Learned estimates of DFT results for known or invented materials

ML-r²SCAN run on melt-quenched amorphous Sc0.48Ge0.43La0.09Ox (remark: a learned potential made the glass) finished: energy of formation (E_form) = -2.93 eV atom⁻¹
ML-r²SCAN, with HSE06's ε∞ run on Zr2SnO6 (space group No. 150) finished: static dielectric constant κ = 21.5
ML-r²SCAN with HSE06 band edges run on GaVS4 (space group No. 63), Li interstitial (remark: further charges may be stable) finished: charge-state transition level (+/0) referenced to the VBM = 1.13 eV
ML-HSE06, on the structure from r²SCAN run on YWO3 (space group No. 62) finished: high-frequency dielectric constant = 5.62
ML-HSE06 run on Na3Li2US6 (space group No. 12) finished: estimated bandgap energy = 2.01 eV
ML-r²SCAN run on amorphous SiO2/HfO2 with a mixed-oxide dipole layer (75% Ga, 25% Th) (remark: a learned potential made the glass; this method failed a lab check; the HfO2 is largely crystalline) finished: threshold voltage shift = 0.017 V
ML-r²SCAN run on ScPt3Ga2 (space group No. 191) finished: E_f = -0.88 eV atom⁻¹
an ML model of the study of a defect (r²SCAN, against HSE06's band edges) run on Si19Te8 (space group No. 161), P on the Si site (remark: further charges may be stable) finished: ΔEf of the defect at midgap under optimal growth conditions for its formation = 0.54 eV